PuBrF2 in Cmcm / ML-r2SCAN shifted to the HSE06 gap / direct optical absorption onset E_onset at 10 μm⁻¹: 4.49 eV
Pa2MnFeBr2O12 in P21/c / ML-r2SCAN shifted to the HSE06 gap / direct optical absorption onset E_onset at 10 μm⁻¹: 3.74 eV